Q: What does ML-DFT (r2SCAN) give for amorphous SiO2/HfO2 with an oxide layer of 50% Ho and 50% V (remark: a learned potential made the glass; this method failed a lab check; the HfO2 is largely crystalline)?
A: The Vt shift is -0.197 V.

Q: What does ML-DFT (r2SCAN) give for Ta2Rh2In (Cmmm)?
A: The predicted VBM–CBM gap is 0.00 eV.

Task: estimate the ML-DFT (r2SCAN) result for the (001) surface of NiFeIn (Pmmm).
Answer: work function Φ 4.33 eV

Task: estimate the ML-r2SCAN and r2SCAN+rVV10 result for Ag2 Po1 S3 Sn1 Zn1 (Cm, monoclinic).
Answer: static k value 13.1

Q: What does ML-r2SCAN and HSE06 give for Al1 In1 Mg1 O5 Pb1 (Ama2, orthorhombic)?
A: The high-frequency relative permittivity is 3.99.

Q: What does ML-r2SCAN+U give for Ca5 Cd5 F16 H4 (Amm2, orthorhombic)?
A: The shear modulus G is 33.3 GPa.

Q: What does ML-HSE06+SOC give for the Ge₁₋ₓSnₓ (x = 0.0625)/Si₁₋ₓGeₓ (x = 0.40625) interface on Si₀.₉₆₈₇₅Sn₀.₀₃₁₂₅(001) (remark: this method failed a lab check)?
A: The valence band discontinuity ΔEv (positive if higher in Ge₀.₉₃₇₅Sn₀.₀₆₂₅) is 0.77 eV.

Q: What does ML-DFT (r2SCAN) give for K1 S4 Si1 Y1 (P2₁/m, monoclinic)?
A: The effective mass of a hole (m*h) is 1.10 mₑ.

Task: estimate the ML-r2SCAN+rVV10 result for PdGe(011) [Pnma]/RuAl(110) [Pm-3m] (remark: this method failed a lab check).
Answer: work of separation W_sep 2.98 J m-2

Q: What does ML-DFT (r2SCAN) give for the a-ZrO₂–crystalline MoZrC₂ interface (remark: a learned potential made the glass; this method failed a lab check)?
A: The effective work function is 4.03 eV.

Task: estimate the ML-r2SCAN+rVV10 with HSE06 band edges result for Pm-3m ScPd3(111) on P42/mnm SnO2(101) (remark: this method failed a lab check).
Answer: Schottky barrier Φn -0.07 eV

Q: What does ML-r2SCAN+U+rVV10 give for FeSe₆O₄Cl₂·3H₂O (C2/c, monoclinic)?
A: The shear modulus G is 11.6 GPa.

Task: estimate the ML-DFT (r2SCAN) result for amorphous Ni₅₃P₂₅W₂₂ (remark: a learned potential made the glass).
Answer: mass density 10.85 g/cc

Q: What does ML-DFT (r2SCAN) give for the Hf₅Si₃/AlN(0001) interface?
A: The interfacial energy σ is 2.11 J m-2.

Q: What does ML-DFT (r2SCAN) give for Li7SiAu7C15 (Cmmm)?
A: The static k value is 12.1.

Task: estimate the ML model of the study of adsorption in HSE06+D4 (starting from r2SCAN's structures) result for a Cu2 S3(111) slab (P2₁/m, monoclinic).
Answer: adsorption energy E_ads of OH calculated using HSE06 with the D4 dispersion correction 0.76 eV

Q: What does ML-r2SCAN+rVV10 give for As1 Au1 Ca1 Sr1 (F-43m, cubic) (at 300 K)?
A: The isotope-pure lattice thermal conductivity (LTC) is 1.05 W/mK.

Q: What does ML-DFT-PBEsol give for the (100) surface of AuGa (Cmcm)?
A: The work function Φ is 4.52 eV.

Q: What does ML-r2SCAN+rVV10 give for C₁₄H₁₄CoO₇ (P1, triclinic)?
A: The formation energy per atom is -0.44 eV atom⁻¹.

Task: estimate the ML-DFT (r2SCAN) result for the (01-15) surface of NbTa2C2 (R-3m).
Answer: energy of oxygen adsorption with the regularized-restored SCAN (r²SCAN) functional -2.68 eV

Task: estimate the ML-r2SCAN+rVV10 result for an As1 Sb1 Se4(001) slab (P2₁, monoclinic).
Answer: valence band maximum below the vacuum level 5.63 eV

Task: estimate the ML-DFT (r2SCAN) result for In3 Nb6 O19 Pt3 Sc2 (P6₃/mcm, hexagonal).
Answer: predicted VBM–CBM gap 0.00 eV

Task: estimate the ML-DFT (r2SCAN) result for Ca1 N6 Ti4 (Cmcm, orthorhombic).
Answer: electron effective mass 1.03 mₑ

Task: estimate the ML-r2SCAN+rVV10 result for amorphous Ta₀.₃₇Al₀.₃₂Ca₀.₃₁O₁.₀₆₃N₀.₄₃₄ (remark: a learned potential made the glass).
Answer: per-atom formation energy -2.64 eV atom⁻¹